Output of a DFT surrogate (not simulated directly).

compound, space group, theory, VBM depth below vacuum [eV]
(011) orthorhombic Cs2Cd3SO3 surface, "Ibam, #72", ML-r2SCAN+rVV10, 3.75
(211) tetragonal Rb2HgSnTe4 surface, "I-42m, #121", ML-r2SCAN+rVV10, 4.65